Estimates for ideal, clean interfaces

formula; functional; remark; work of separation [J m-2]
cubic YSb(100)/tetragonal LaOF(100) interface; ML-estimated r2SCAN+rVV10; this method failed a lab check: work of separation; 0.7
R-3m NaInS2(10-11) on I41/amd TiO2(101); ML-estimated r2SCAN+rVV10; -; 0.4
TiSi2(010) (Fddd)/cubic GaSb(110) interface; ML-estimated r2SCAN+rVV10; this method failed a lab check: work of separation; 1.4
rhombohedral NaInSe2(11-20)/rhombohedral MoS2(0001) interface; ML-estimated r2SCAN+rVV10; -; 0.3
hexagonal Ta2GaC(0001)/thortveitite-type In2Si2O7(110) interface; ML-estimated r2SCAN+rVV10; this method failed a lab check: work of separation; 2.9
half-Heusler NdPdBi(100)/cubic NaBr(100) interface; ML-estimated r2SCAN+rVV10; -; 0.4
orthorhombic Sr3Sn2O7(100)/cubic AlAs(100) interface; ML-estimated r2SCAN+rVV10; -; 1.5
P-4m2 InGaP2(100) [zincblende (110)] on P-3m1 Nd2O3(0001); ML-estimated r2SCAN+rVV10; -; 0.7
Cmcm FeAl6(111) on R-3m Sr2NI(0001); ML-estimated r2SCAN+rVV10; this method failed a lab check: work of separation; 0.2
Au(111) in contact with Ta-terminated Ta2B(001); ML-estimated r2SCAN+rVV10; this method has passed no lab check, and failed one on pairs that react; 4.1
cubic TiIr3(100)/cubic RuS2(100) interface; ML-estimated r2SCAN+rVV10; this method failed a lab check: work of separation; 3.5
C40 TaGe2(10-11)/aragonite-type LaBO3(100) interface; ML-estimated r2SCAN+rVV10; this method failed a lab check: work of separation; 1.2
hexagonal Pm(0001)/cubic TmAu(111) interface; ML-estimated r2SCAN+rVV10; -; 2.3
rhombohedral PtTe(0001)/scheelite-type ZrGeO4(001) interface; ML-estimated r2SCAN+rVV10; this method failed a lab check: work of separation; 0.4
orthorhombic Pd2B(101)/MAX-phase Zr2InN(0001) interface; ML-estimated r2SCAN+rVV10; -; 4.6
cubic ScAl3(111)/cubic Tl2PtCl6(111) interface; ML-estimated r2SCAN+rVV10; this method failed a lab check: work of separation; 1.3
trigonal La2O3(0001)/tetragonal Ga2Te5(100) interface; ML-estimated r2SCAN+rVV10; -; 0.4
cubic Ir(100)/hexagonal LaZn5(11-21) interface; ML-estimated r2SCAN+rVV10; -; 4.5
NaTl-type LiGa(110)/MAX-phase Ti2AlN(10-10) interface; ML-estimated r2SCAN+rVV10; -; 1.4
Pnnm OsP2(010) on I4/m Ga2Te5(100); ML-estimated r2SCAN+rVV10; -; 1
cubic HfW2(110)/tetragonal MgF2(110) interface; ML-estimated r2SCAN+rVV10; this method failed a lab check: work of separation; 1
hexagonal KSnAs(10-10)/hexagonal MnTe(10-10) interface; ML-estimated r2SCAN+rVV10; -; 0.7
orthorhombic InOF(011)/rhombohedral RbLuS2(10-14) interface; ML-estimated r2SCAN+rVV10; -; 0.8
C15 NdPt2(110)/perovskite NdRhO3(100) interface; ML-estimated r2SCAN+rVV10; this method failed a lab check: work of separation; 3.5